GaPdSr₂ (R3m, rhombohedral) by ML-r²SCAN+rVV10 → estimated band gap E_g 0.00 eV
1L-PbI₂ on a Ca₂N electrode by ML-r²SCAN+rVV10 with HSE06 band edges (remark: this method failed a lab check) → electron injection barrier 0.85 eV
K2AgScO6 (P-1) by ML-r²SCANh → ε_∞ 4.50
AuHfO₃ (P6₃/mmc, hexagonal) by ML-GW (G₀W₀@r²SCAN) → estimated band gap E_g 0.62 eV
PdPtSi₂ (Pmn2₁, orthorhombic) by ML-r²SCAN → plasma frequency ω_p 4.85 eV
MgTe₀.₇₅Se₀.₂₅/Mg₀.₄₃₇₅Hg₀.₅₆₂₅Te heterojunction on a (001) CdTe substrate by ML-HSE06 + spin-orbit coupling (remark: this method failed a lab check) → conduction band offset (Hg₀.₅₆₂₅Mg₀.₄₃₇₅Te relative to MgSe₀.₂₅Te₀.₇₅) -1.07 eV
Tl2In4HgW2O14 (P21), (001) surface by ML-r²SCAN → VBM depth below vacuum 5.99 eV
a-Si₀.₇₃Sn₀.₁₆Sc₀.₁₁O₁.₉₄₅ by ML-r²SCAN with HSE06's shift (remark: a learned potential made the glass; this method failed a lab check) → estimated optical band gap (Tauc) 5.08 eV
Li2ThSc2P2O11 (P1), Li and Th on each other's sites, charge: 0 by ML-r²SCAN → energy cost of swapping two nearby atoms 1.74 eV
ordered In₀.₀₆₂₅Ga₁.₇₅Al₀.₁₈₇₅O₃ (P1̄, triclinic) by ML-HSE06 → ε_∞ 3.62
F-43m HfPdSn(110) on P42/mnm MgSb2O6(100) by ML-r²SCAN+rVV10 with HSE06 band edges → valence band offset (HfPdSn relative to MgSb₂O₆) 3.27 eV
InLiO₈Sn₃ (P3m1, trigonal), lithium vacancy defect (Vac(Li)) by ML-HSE06 (remark: further charges may be stable) → (0/-1) CTL above the VBM 0.90 eV
IrPd₃ (P6₃/mmc, hexagonal), (0001) surface plane by ML-r²SCAN → E_ads of CO (r2SCAN) -2.06 eV
K₂MgSiTe₄ (I4̄2m, tetragonal), neutral tellurium vacancy defect (Vac(Te)), in the tellurium-rich limit by ML-r²SCAN+rVV10 → energy of formation 2.15 eV
CaS₅Y₂Zn (Cmc2₁, orthorhombic) by ML-r²SCAN (remark: without LO-TO splitting) → highest Γ-point phonon frequency 363 1/cm
Cu₂Ga₂P (Ccc2, orthorhombic) by ML-r²SCAN → plasma frequency ω_p 4.56 eV